Just to confirm, the room-temperature ML-estimated smallest direct gap of YMoN3 is 3.37 eV.